Surrogate-model predictions for possibly hypothetical materials (not calculations).

[ML-DFT (r2SCAN)] orthorhombic La-Hg compound LaHg₃ (Cmcm, no. 63): ħω_p = 4.26 eV
[an ML model of the study of adsorption in HSE06 (starting from r2SCAN's structures)] cubic ScHf₃N₄ (scandium hafnium nitride) (Pm3̄m, no. 221), (211) slab: adsorption energy E_ads of H at the HSE06 level = -0.99 eV